ML estimates for possibly hypothetical materials

ML-r²SCAN run on Ba3La on HfO2 (remark: a learned potential made the glass; this method failed a lab check) finished: EWF = 3.25 eV
ML-r²SCAN run on Cd3Si on Al2O3 (remark: a learned potential made the glass; this method failed a lab check) finished: EWF = 3.93 eV
ML-r²SCAN run on crystalline Cd3Ge on amorphous HfO2 with 4.5 O/nm² between them (remark: a learned potential made the glass; this method failed a lab check) finished: EWF = 4.88 eV
ML-r²SCAN run on BeY on HfSiO4 (remark: a learned potential made the glass; this method failed a lab check) finished: EWF = 3.70 eV